Learned estimates of DFT results (not simulated directly)

* Mg2Cu3Si2Te2PtS6 (No. 15), (11-1) face: ML-r²SCAN E_ads(H) from r2SCAN -0.4 eV
* Zr2CrAg (No. 99), (110) face: an ML model of the study of adsorption in HSE06 (starting from r2SCAN's structures) DFT-HSE06 adsorption energy of atomic sulfur -3.6 eV
* Au4Ga2Bi3 (No. 12), (001) face: ML-RPBE DFT (RPBE) adsorption energy for N* 1.8 eV
* Rh2NbGa (I4/mmm), (112) surface: an ML model of the study of adsorption in HSE06 (starting from r2SCAN's structures) adsorption energy E_ads of OH calculated with the HSE06 hybrid functional -1.1 eV
* Hf21Mn10Sb35As2 (No. 119), (116) face: ML-r²SCAN r²SCAN adsorption energy of COOH -1.9 eV
* fcc palladium, (111) face: ML-r²SCAN E_ads(F) from r2SCAN 0.4 eV
* Sm6Ga2Ni6Mo12C5 (Fd-3m), (100) surface: ML-r²SCAN E_ads(H) from r2SCAN -1.0 eV
* Mg2MoO5 (No. 9), (010) face: an ML model of the study of adsorption in HSE06 (starting from r2SCAN's structures) DFT-HSE06 adsorption energy of atomic hydrogen -0.8 eV
* Ca2Sb3W2 (P321), (01-12) surface: ML-RPBE DFT (RPBE) adsorption energy for H* -0.5 eV
* ScHf3N4 (No. 65), (201) face: ML-RPBE DFT (RPBE) adsorption energy for N* 0.7 eV
* SnSbTe (No. 129), (001) face: an ML model of the study of adsorption in HSE06+D4 (starting from r2SCAN's structures) OH adsorption energy (HSE06+D4) 0.6 eV
* ScNbMo14 (No. 65), (021) face: an ML model of the study of adsorption in HSE06 (starting from r2SCAN's structures) DFT-HSE06 adsorption energy of atomic sulfur -3.3 eV
* Mg2Si3O8 (No. 4), (100) face: an ML model of the study of adsorption in HSE06+D4 (starting from r2SCAN's structures) ΔE_F* (HSE06+D4) 1.2 eV
* Ti3B (No. 86), (110) face: ML-BEEF-vdW, on RPBE's structures BEEF-vdW hydrogen adsorption energy E_ads -1.0 eV
* TiTaB2 (Pmc21), (011) surface: ML-RPBE DFT (RPBE) adsorption energy for S* -3.0 eV
* ScTi2Co3Ni12 (No. 3), (101) face: ML-r²SCAN E_ads(H) from r2SCAN -0.9 eV
* AgAlSe2 (R-3m), (11-20) surface: ML-RPBE DFT (RPBE) adsorption energy for H* 0.9 eV
* In7Ge3 (No. 11), (001) face: ML-r²SCAN E_ads(O) from r2SCAN 0.4 eV
* ScPt2Cu4 (No. 129), (102) face: ML-RPBE DFT (RPBE) adsorption energy for H* -0.4 eV
* ordered HgSe0.875S0.125 (No. 216), (100) face: an ML model of the study of adsorption in HSE06+D4 (starting from r2SCAN+rVV10's structures) ΔE_S* (HSE06+D4) 0.9 eV
* Rb2Mn3O4 (No. 15), (001) face: ML-RPBE DFT (RPBE) adsorption energy for H* -0.1 eV
* BaCu2Al5 (Immm), (103) surface: an ML model of the study of adsorption in HSE06+D4 (starting from r2SCAN's structures) ΔE_N* (HSE06+D4) -1.1 eV
* Ca3Pd7C2 (No. 166), (0001) face: an ML model of the study of adsorption in HSE06+D4 (starting from r2SCAN's structures) H2O adsorption energy (HSE06+D4) -1.0 eV
* Al2BRh7W3 (No. 141), (112) face: ML-r²SCAN E_ads(O) from r2SCAN -1.5 eV